Machine-learning estimates, not calculations

Formula & Theory & Remark & Work of separation [J/m²] \\
\hline
tetragonal NaMgAs(101) on cubic CdSe(100) & ML-r²SCAN+rVV10 & - & 0.87 \\
Rh(001) bonded to Sr-terminated orthorhombic perovskite-structured SrHfO$_{3}$(010) & ML-r²SCAN+rVV10 & this method failed a lab check: a work of adhesion's change between two substrates & 1.31 \\
monoclinic Nb$_{2}$Se(001) on orthorhombic SrSn(010) & ML-r²SCAN+rVV10 & - & 0.85 \\
hexagonal Ho(10$\bar{1}$0) on C15 YNi$_{2}$(100) & ML-r²SCAN+rVV10 & - & 3.11 \\